Approximate values from a learned model for real and hypothetical materials:

Crystal; Space group; Method; Magnetization M [μ_B/atom]
VZn2; P42/mnm; ML-r²SCAN; 0.000
Ca7C2N2; Cm, #8; ML-r²SCAN; 0.002
Sr2BeAs2 (strontium beryllium arsenide); Pmmn, #59; ML-r²SCAN+rVV10; 0.000
Co3IrB5 (cobalt iridium boride); I41/amd, #141; ML-r²SCAN; 0.000